crystal & space group & theory & Δn(589 nm) \\
\hline
SbAsS4 & C2221, #20 & ML-r²SCAN+rVV10 shifted to the HSE06 gap & 0.45 \\
Ba3SiO4F2 & P21/c, #14 & ML-r²SCAN shifted to the HSE06 gap & 0.0162 \\
Rb2CaZn2O4 & C2/m & ML-r²SCAN shifted to the HSE06 gap & 0.077 \\
C10H15N3OS & P-1, #2 & ML-r²SCAN+rVV10 shifted to the HSE06 gap & 0.35 \\
Cl2O(PO4) & Pnnm, #58 & ML-r²SCAN shifted to the HSE06 gap & 1.04 \\
Rb2USnTeAs3 & P2/m & ML-r²SCAN+rVV10 shifted to the HSE06 gap & 0.95 \\
AgCdF6 & P-1, #2 & ML-r²SCAN+rVV10 shifted to the HSE06 gap & 0.93 \\
Cu2MnGeS4 & I-42m, #121 & ML-r²SCAN shifted to the HSE06 gap & 0.186 \\
K2Bi(NbO3)5 & Aem2, #39 & ML-r²SCAN shifted to the HSE06 gap & 0.061 \\
Sr3FeON2 & P4/mmm & ML-r²SCAN shifted to the HSE06 gap & 0.40 \\
CsNa2AsSe4 & I-42m & ML-r²SCAN shifted to the HSE06 gap & 0.046 \\
CaFeScO4 & P4/nmm & ML-r²SCAN+U shifted to the HSE06 gap & 0.044 \\
CsRb2F3 & Immm & ML-r²SCAN shifted to the HSE06 gap & 0.0021 \\
PtTi2O6 & P41212, #92 & ML-r²SCAN shifted to the HSE06 gap & 0.075 \\
Cs2VF5 & Pmmm & ML-r²SCAN+U shifted to the HSE06 gap & 0.0208 \\
Tl3V2Br9 & P63/mmc, #194 & ML-r²SCAN+U+rVV10 shifted to the HSE06 gap & 0.044 \\
Hf2Np2Se7 & Cm, #8 & ML-r²SCAN shifted to the HSE06 gap & 0.52 \\
Na2In2SeS3 & C2, #5 & ML-r²SCAN shifted to the HSE06 gap & 0.072 \\
MgV4O8F4 & P1 & ML-r²SCAN+U shifted to the HSE06 gap & 0.30 \\
Sr2InRuO6 & Fmm2, #42 & ML-r²SCAN shifted to the HSE06 gap & 0.068 \\
Mg2ZnLaN3 & P63/mmc, #194 & ML-r²SCAN shifted to the HSE06 gap & 0.30 \\
C7H8As2O4S & P-1 & ML-r²SCAN+rVV10 shifted to the HSE06 gap & 0.35 \\
Rb2KAl3F12 & R-3m, #166 & ML-r²SCAN shifted to the HSE06 gap & 0.0042 \\
LiScS2 & I41/amd, #141 & ML-r²SCAN shifted to the HSE06 gap & 0.038 \\